These calculated values have been blurred a little, so none is exact

crystal & space group & system & functional & remark & result \\
\hline
monoclinic HfO2 & P21/c & Lu atom occupying a Hf site beside La at a Hf site & approximate HSE06 & the host may rearrange around La_Hf–Lu_Hf(+1); the host may rearrange around La_Hf–Lu_Hf(0) & transition level above valence band (+1/0) 0.84 eV \\
β-Ga2O3 & - & substitutional carbon on the oxygen sublattice & approximate HSE06 & - & -1/-2 level, VBM-referenced 4.33 eV \\
monoclinic ZrO2 & - & Ti on Zr's site & approximate HSE06 & the host may rearrange around Ti_Zr(+2) & +2/+1 ionization level above the VBM 0.69 eV \\
β-Si3N4 & - & Al_Si substitution paired with titanium in place of one silicon atom & approximate HSE06 & - & ε(0/-1) − E_V 0.51 eV \\
HfZrO4 & Pc & complex of Mg at a Hf site and Ti replacing a Hf atom, an ordered alloy & approximate HSE06 & - & transition level above valence band (-2/-3) 3.85 eV \\